Surrogate-model predictions

With ML-predicted r2SCAN+rVV10, we obtain for P-3m1 Pr2O3(0001) on Cmcm MgTi2O5(001) a work of separation (WoS) of 1.52 J/m2. Calculations on bcc Na(100)/hexagonal LaGa2(10-12) with ML-predicted r2SCAN+rVV10 yield a work of separation (WoS) of 1.2 J/m2. Calculations on tetragonal ZrAl3(001)/trigonal CaMg2Bi2(0001) with ML-predicted r2SCAN+rVV10 (remark: this method failed a lab check: work of separation) yield a work of separation (WoS) of 1.21 J/m2. With ML-predicted r2SCAN+rVV10, we obtain for hexagonal TaSi2(0001)/tetragonal BaSe3(100) (remark: this method failed a lab check: work of separation) a work of separation (WoS) of 1.58 J/m2. With ML-predicted r2SCAN+rVV10, we obtain for CsCl-type TmTl(110)/hexagonal SrAg5(11-21) a work of separation (WoS) of 1.81 J/m2. Calculations on cubic NiMnSb(100)/trigonal Nd2O2S(0001) with ML-predicted r2SCAN+rVV10 (remark: this method failed a lab check: work of separation) yield a work of separation (WoS) of 1.51 J/m2. Calculations on fcc Co(111)/MoSi2-type TaNi2(110) with ML-predicted r2SCAN+rVV10 yield a work of separation (WoS) of 4.58 J/m2. With ML-predicted r2SCAN+rVV10, we obtain for Pnma GdAlO3(100) on Fm-3m PbS(110) a work of separation (WoS) of 0.59 J/m2. With ML-predicted r2SCAN+rVV10, we obtain for rhombohedral Bi(01-12)/SnSe(100) [Pnma] (remark: this method failed a lab check: work of separation) a work of separation (WoS) of 0.37 J/m2. Calculations on Im-3m Nb(111) on R-3m RbYS2(10-14) with ML-predicted r2SCAN+rVV10 (remark: this method failed a lab check: work of separation) yield a work of separation (WoS) of 1.31 J/m2. With ML-predicted r2SCAN+rVV10, we obtain for orthorhombic CaTi2O4(001)/hexagonal TiB2(0001) a work of separation (WoS) of 3.12 J/m2. Calculations on trigonal Co2AlSi2(0001)/orthorhombic BaPdS2(010) with ML-predicted r2SCAN+rVV10 (remark: this method failed a lab check: work of separation) yield a work of separation (WoS) of 0.86 J/m2. Calculations on hexagonal TiB2(10-12)/orthorhombic YCuS2(100) with ML-predicted r2SCAN+rVV10 (remark: this method failed a lab check: work of separation) yield a work of separation (WoS) of 2.15 J/m2. With ML-predicted r2SCAN+rVV10, we obtain for tetragonal ZnP2(001)/tetragonal Ba2OTe(001) a work of separation (WoS) of 0.67 J/m2. With ML-predicted r2SCAN+rVV10, we obtain for I4/mmm La2O2Te(102) on R-3m GeSb2Te4(0001) a work of separation (WoS) of 0.39 J/m2. Calculations on tetragonal SnO(001)/tetragonal LiOH(001) with ML-predicted r2SCAN+rVV10 yield a work of separation (WoS) of 0.17 J/m2. Calculations on tetragonal BaNb7O9(001)/cubic Si(100) with ML-predicted r2SCAN+rVV10 (remark: this method failed a lab check: work of separation) yield a work of separation (WoS) of 1.13 J/m2. Calculations on hexagonal Ru(0001)/orthorhombic YGe(001) with ML-predicted r2SCAN+rVV10 yield a work of separation (WoS) of 3.06 J/m2. Calculations on P6/mmm LaZn5(0001) on F-43m CdTe(111)B with ML-predicted r2SCAN+rVV10 (remark: this method failed a lab check: work of separation) yield a work of separation (WoS) of 1.09 J/m2. Calculations on monoclinic TaSb2(10-1)/tetragonal TeO2(100) with ML-predicted r2SCAN+rVV10 (remark: this method failed a lab check: work of separation) yield a work of separation (WoS) of 0.38 J/m2. Calculations on Pm-3m MgPd(110) on F-43m InAs(100) with ML-predicted r2SCAN+rVV10 (remark: this method failed a lab check: work of separation) yield a work of separation (WoS) of 1.84 J/m2. Calculations on cubic Sc3InN(110)/β-Mo2N(001) with ML-predicted r2SCAN+rVV10 yield a work of separation (WoS) of 2.41 J/m2. With ML-predicted r2SCAN+rVV10, we obtain for orthorhombic BaSiN2(010)/cubic CaF2(110) a work of separation (WoS) of 0.64 J/m2. With ML-predicted r2SCAN+rVV10, we obtain for cubic Mg2Sn(111)/orthorhombic SrHfO3(010) a work of separation (WoS) of 1.22 J/m2.